According to ML-r2SCAN+rVV10, Tl(0001) on VN(001) (rock salt structure) (remark: this method failed a lab check) has an ideal work of separation of 0.89 J m⁻². At the ML-r2SCAN+rVV10 level, Mo(110)/LaPO₄(010) (monazite type) (remark: this method failed a lab check) shows an ideal work of separation of 0.89 J m⁻². At the ML-r2SCAN+rVV10 level, Sc(0001)/ZnO(11−20) (wurtzite type) (remark: this method failed a lab check) shows an ideal work of separation of 3.42 J m⁻². At the ML-r2SCAN+rVV10 level, V(110)/AlN(10−10) (wurtzite type) (remark: this method failed a lab check) shows an ideal work of separation of 3.26 J m⁻². According to ML-r2SCAN+rVV10, Tl(0001) on ScB2(10−11) (aluminium diboride structure) (remark: this method failed a lab check) has an ideal work of separation of 1.40 J m⁻². According to ML-r2SCAN+rVV10, Ir(001)/SrF₂(110) (fluorite type) (remark: this method failed a lab check) has an ideal work of separation of 0.61 J m⁻². According to ML-r2SCAN+rVV10, Ag(111)/Al₂SiO₅(001) (andalusite type) (remark: this method failed a lab check) has an ideal work of separation of 0.68 J m⁻². At the ML-r2SCAN+rVV10 level, TiN(001)/C-terminated Ti₃AlC(001) (antiperovskite type) (remark: this method failed a lab check) shows an ideal work of separation of 2.18 J m⁻².